Neural-network predictions (not first-principles results)

We ran ML-r²SCAN on AlBaN [No. 129] and found that its E_form is -0.75 eV per atom.

We ran ML-r²SCAN on Cs₇Ti₅Te₇Pt₇O₄₄ [No. 189] and found that its E_form is -1.62 eV per atom.

When Ba4Ca3Mn3PAu12 [P4/mmm] is calculated with ML-r²SCAN, the E_form is -0.69 eV per atom.

We ran ML-r²SCAN on Mg₂MoO₇Te [No. 4] and found that its E_form is -2.23 eV per atom.